Properties predicted by machine learning for known or invented materials (not simulated directly).

| formula | symmetry | functional | vibrational free energy (298 K) [meV/atom] |
|---|---|---|---|
| Bi2(SO4)(RuO3)2 | C2/c | ML-r2SCAN | 40 |